hexagonal Nb5N6(0001)/antiperovskite K3OI(110), fit 2 | ML-r2SCAN+rVV10 | minimum interfacial distance 2.1 Å
Y3Sn11 (Immm) | ML-r2SCAN | worst-axis resistivity scaling figure of merit ρ0 × λ 25 ×10⁻¹⁶ Ω m²